Surrogate-model predictions

Formula & Symmetry & Case & Functional & Remark & Result \\
\hline
beta-silicon nitride & P6$_3$/m & pair made of P at the Si position and C at an interstitial site & ML-predicted hybrid DFT (HSE06) & shallow levels aren't counted & charge-state transition level (3-/1-) referenced to the VBM 4.81 eV \\
m-zirconium dioxide & - & pair made of Se at the O position and the Zr vacancy & ML-hybrid DFT (HSE06) & - & binding energy (positive = bound) for neutral pair from neutral constituents 4.41 eV \\
theta-Al2O3 & C2/m & Mg on Al's site next to Zr on Al's site & estimated hybrid DFT (HSE06) & shallow levels aren't counted & charge-state transition level (2-/1-) referenced to the VBM 6.33 eV \\
BN & F-43m & As on N's site next to interstitial Cr & estimated hybrid DFT (HSE06) & - & binding energy (positive = bound) for p-type limit, E$_F$ = E$_v$ -0.27 eV \\
silicon carbide & F$\bar{4}$3m & migration of the Sn interstitial, 3C, q = 0 & ML-predicted hybrid DFT (HSE06) & - & migration barrier 2.3 eV \\
diamond-cubic Ge & Fd-3m & Sb on Ge's site next to interstitial Li & surrogate hybrid DFT (HSE06) & - & binding energy (positive = bound) for neutral pair from neutral constituents -0.08 eV \\
hafnia & Pca2$_1$ & diffusion of the $\mathrm{Se_{O}}$-$\mathrm{V_{O}}$ complex, polar orthorhombic, q = 0 & ML-predicted DFT (r2SCAN) & - & migration barrier 2.96 eV \\
rutile tin dioxide & - & pair made of Mo at the Sn position and Nb at the Sn position & ML-hybrid DFT (HSE06) & - & binding energy (positive = bound) for $\mathrm{Mo_{Sn}}^{2+}$ + $\mathrm{Nb_{Sn}}^{1+}$ ⇌ ($\mathrm{Mo_{Sn}}$-$\mathrm{Nb_{Sn}}$)$^{3+}$ -0.5 eV \\
wurtzite aluminum nitride & P6$_3$mc & pair made of As at the Al position and Mg at the Al position & surrogate hybrid DFT (HSE06) & - & binding energy (positive = bound) for E$_F$ = E$_v$ + E$_g$/2 1.16 eV \\
ceria (cerium dioxide) & Fm$\bar{3}$m & pair made of Cu at the Ce position and Sn at the Ce position & estimated hybrid DFT (HSE06) & shallow levels aren't counted & charge-state transition level (4-/3-) under the CBM 0.02 eV \\
cubic zinc telluride & - & pair made of As at the Te position and Ni at an interstitial site & ML-hybrid DFT (HSE06) & shallow levels aren't counted & charge-state transition level (0/1+) referenced to the VBM 0.57 eV \\
Si & Fd-3m & Sn migration by the vacancy mechanism, diamond-cubic, on Si's site, paired with a vacancy of Si, charge +1 & ML-estimated hybrid DFT (HSE06) & - & migration barrier 1.68 eV \\
cubic yttria & Ia$\bar{3}$ & pair made of Te at the O position and Ti at the Y position & surrogate hybrid DFT (HSE06) & shallow levels aren't counted & charge-state transition level (1-/0) referenced to the VBM 4.85 eV \\
bixbyite indium(III) oxide & - & pair made of Te at the O position and the O vacancy & estimated hybrid DFT (HSE06) & - & binding energy (positive = bound) for $\mathrm{Te_{O}}^{6+}$ + $\mathrm{V_{O}}^{2+}$ ⇌ ($\mathrm{Te_{O}}$-$\mathrm{V_{O}}$)$^{8+}$ -2.34 eV \\
cubic calcium fluoride & - & pair made of Mn at the Ca position and Nb at the Ca position & estimated hybrid DFT (HSE06) & shallow levels aren't counted & charge-state transition level (1+/2+) referenced to the VBM 4.28 eV \\
zinc blende Si$_{0.5}$Ge$_{0.5}$ & F$\bar{4}$3m & pair made of Sn at the Si position and C at an interstitial site, an ordered alloy & ML-estimated hybrid DFT (HSE06) & - & binding energy (positive = bound) for $\mathrm{Sn_{Si}}^{0}$ + $\mathrm{C_{i}}^{1+}$ ⇌ ($\mathrm{Sn_{Si}}$-$\mathrm{C_{i}}$)$^{1+}$ 0.26 eV \\
tungstenite (tungsten disulfide) & P6$_3$/mmc & pair made of Hf at the W position and P at the W position & estimated hybrid DFT (HSE06) & - & binding energy (positive = bound) for p-type limit, E$_F$ = E$_v$ 0.37 eV \\
HfZrO4 & Pc & Sr on Zr's site next to a vacancy of Zr, an ordered alloy & surrogate hybrid DFT (HSE06) & shallow levels aren't counted & charge-state transition level (6-/4-) referenced to the VBM 2.51 eV \\
Si2N2O & Cmc21 & La on Si's site next to Zn on Si's site & estimated hybrid DFT (HSE06) & - & binding energy (positive = bound) for $\mathrm{La_{Si}}^{0}$ + $\mathrm{Zn_{Si}}^{0}$ ⇌ ($\mathrm{La_{Si}}$-$\mathrm{Zn_{Si}}$)$^{0}$ 1.36 eV \\
gallium(III) oxide & C2/m & migration of the In interstitial, β-phase, q = +1 & surrogate DFT (r2SCAN) & - & migration barrier 0.93 eV \\
rhombohedral LaAlO3 & R-3c & B on La's site next to Nb on Al's site & surrogate hybrid DFT (HSE06) & - & binding energy (positive = bound) for $\mathrm{B_{La}}^{2-}$ + $\mathrm{Nb_{Al}}^{0}$ ⇌ ($\mathrm{B_{La}}$-$\mathrm{Nb_{Al}}$)$^{2-}$ 1.43 eV \\
2H-tungsten diselenide & - & pair made of B at the W position and Si at the W position & ML-predicted hybrid DFT (HSE06) & - & binding energy (positive = bound) for neutral pair from neutral constituents 0.41 eV \\
zinc-blende GaSb & F-43m & Be on Ga's site next to O on Sb's site & ML-estimated hybrid DFT (HSE06) & - & binding energy (positive = bound) for $\mathrm{Be_{Ga}}^{1-}$ + $\mathrm{O_{Sb}}^{1+}$ ⇌ ($\mathrm{Be_{Ga}}$-$\mathrm{O_{Sb}}$)$^{0}$ 0.46 eV \\
zinc-blende GaAs & F-43m & Si on Ga's site next to interstitial Cr & surrogate hybrid DFT (HSE06) & - & binding energy (positive = bound) for neutral pair from neutral constituents 0.2 eV \\